1. Mo2Al5 (space group P4/mbm, #127): ML-r²SCAN C44 87 GPa
2. Ba3Cu2Au2P4 (space group P-3m1, #164): ML-r²SCAN C44 36 GPa
3. Ce2Zr3Al2TeO14 (space group Cm, #8): ML-r²SCAN C44 72 GPa
4. OAgAl3 (space group I4mm, #107): ML-r²SCAN C44 51 GPa
5. Pt4Ta4Rh3 (space group C2/m, #12): ML-r²SCAN C44 121 GPa
6. Sc2PtGa (space group P4/mmm): ML-r²SCAN C44 64 GPa
7. AgScO2 (space group P63/mmc): ML-r²SCAN C44 8 GPa
8. CaMnGe2S6 (space group C2/c, #15): ML-r²SCAN C44 27 GPa
9. Sr4Mg3Si (space group P4/mmm, #123): ML-r²SCAN C44 22 GPa
10. Y2Zn16Ga (space group R3m, #160): ML-r²SCAN C44 65 GPa
11. CeNb3Ga10Rh13 (space group Pnma, #62): ML-r²SCAN C44 70 GPa
12. Li2CaSiSe4 (space group I-42m, #121): ML-r²SCAN+rVV10 C44 22 GPa